Machine-learning estimates, not calculations

Task: estimate the ML-HSE06 result for a complex of substitutional Ta on the Zn sublattice and an extra, interstitial Fe atom in zinc-blende ZnTe.
Answer: equilibrium binding energy at the conduction band's bottom 0.36 eV

Task: estimate the ML-estimated HSE06 result for Hf on the Sr sublattice as a nearest neighbour of Be occupying one Sr site in tetragonal SrTiO3 (I4/mcm).
Answer: binding energy with the Fermi level at the host's own trapped hole's level 0.1 eV